ML-r²SCAN gives monoclinic InLaMg2O6Zn [C2/c, #15] a phonon band centre of 323 cm⁻¹. ML-r2SCAN+rVV10 predicts that triclinic C18H30F2O2Se2 [P-1, #2] has a hole effective mass along c of 5.3 m0. ML-r²SCAN gives tetragonal BrGa2O4Tb [P4/mmm, #123] a phonon free energy at 298 K of 25 meV atom⁻¹. ML-r2SCAN+U gives hexagonal Cd2O8P3 [P63, #173] (at T = 300 K) a median phonon MFP for thermal transport of 18.2 nm. ML-r²SCAN gives tetragonal intermetallic Ti4AlIn2 [I4/mcm, #140] a Poisson's ratio ν of 0.254. ML-r²SCAN gives orthorhombic La6Mg6PdSm3Zn2 [Pmm2, #25] a product of resistivity and electron mean free path along the most favourable axis of 18.0 ×10⁻¹⁶ Ω m². ML-r²SCAN predicts that SrHf7Mg7Zn5O27 [P-1] has an elastic modulus of 192 GPa. ML-r2SCAN+U gives K2UI2Cl4 [C2/m] an energy offset ΔE to the next same-spin valence band of 0.047 eV. ML-r²SCAN gives tetragonal barium gadolinium tantalum oxide (Ba2GdTaO6) [I4/m, #87] a conduction-band polaron mass of 1.34 m0. ML-r2SCAN shifted to the HSE06 gap predicts that monoclinic AsInLi2P2SnSr [P21, #4] has a long-wavelength refractive index of 3.15. ML-r²SCAN predicts that RaB2O4 [C2/c] (at 300 K) has a median phonon MFP for thermal transport of 6.0 nm. ML-r2SCAN+rVV10 predicts that rhombohedral silver telluride (AgTe2) [R3c, #161] has a percentage of solar radiation absorbed by an opaque slab of 46.3 %.